These calculated values have been blurred a little, so none is exact

Crystal  Space group  System  Method  Remark  Result
monoclinic ZrO2  P2_1/c, no. 14  Al_Zr–Ge_Zr  approximate HSE06  -  pair binding energy for (Al_Zr-Ge_Zr)^0 from Al_Zr^0 + Ge_Zr^0 (positive = bound) 0.38 eV
N2 O1 Si2  Cmc2_1, no. 36  Pd_i diffusion, orthorhombic, +1 charge state, unpaired electrons: 1  approximate r²SCAN  -  energy barrier for migration along [0 0 1] 0.66 eV
C  Fd-3m, no. 227  Mg_C–Si_C  approximate HSE06  -  double acceptor level (-1/-2) above E_v 4.49 eV
La2 O3  P-3m1, no. 164  diffusion of lanthanum-site zirconium via lanthanum vacancies, hexagonal, -2 charge state  approximate HSE06  -  E_mig within the (0 0 1) plane 1.66 eV
3C-SiC  F-43m, no. 216  B_Si–P_Si  approximate HSE06  at or just beyond a band edge in HSE06  donor level (+1/0) above E_v -0.05 eV
Ca1 F2  Fm-3m, no. 225  La_Ca–O_F  approximate HSE06  the host may rearrange around La_Ca–O_F(+2); the host may rearrange around O_F(+1)  pair binding energy for (La_Ca-O_F)^+2 from La_Ca^+1 + O_F^+1 (positive = bound) -0.6 eV
CuAu-I ordered InGaAs2  -  Si_Ga–H_i, ordered alloy  approximate HSE06  Si_Ga–H_i(+2) can rearrange into a lower defect  transition level (+2/0) above E_v -0.29 eV
α-quartz SiO2  P3_221, no. 154  Al_Si–Ga_Si  approximate HSE06  the host may rearrange around Al_Si–Ga_Si(+1)  pair binding energy for (Al_Si-Ga_Si)^+1 from Al_Si^+1 + Ga_Si^0 (positive = bound) 0.59 eV
bixbyite In2O3  Ia-3, no. 206  Zr_In–H_i  approximate HSE06  -  pair binding energy for (Zr_In-H_i)^+2 from Zr_In^+1 + H_i^+1 (positive = bound) -0.51 eV
corundum (Al2O3)  -  Ge_Al defect  approximate HSE06  some electrons of Ge_Al(-3) may be the host's own  transition level (-1/-3) above E_v 7.99 eV
monoclinic HfO2  P2_1/c, no. 14  N_O–N_O  approximate HSE06  -  pair binding energy for (N_O-N_O)^+4 from N_O^+2 + N_O^+2 (positive = bound) 2.96 eV
β-Ga2O3  C2/m, no. 12  In_Ga–Mg_Ga  approximate HSE06  -  pair binding energy for (In_Ga-Mg_Ga)^0 from In_Ga^0 + Mg_Ga^0 (positive = bound) 0.13 eV
Hf1 O4 Zr1  Pc, no. 7  N_O–Sc_Hf, ordered alloy  approximate HSE06  -  donor level (+1/0) above E_v 1.8 eV
Hf1 O4 Si1  I4_1/amd, no. 141  V_O–H_i  approximate HSE06  the atom fills the vacancy  transition level (+3/+1) above E_v 2.19 eV
beta-Si3N4  -  Al_Si–Ti_Si  approximate HSE06  -  pair binding energy for (Al_Si-Ti_Si)^-1 from Al_Si^-1 + Ti_Si^0 (positive = bound) -0.03 eV
wurtzite ZnO  P63mc  Cl on O's site next to N on O's site  approximate HSE06  -  pair binding energy for neutral pair from neutral constituents (positive = bound) 1.77 eV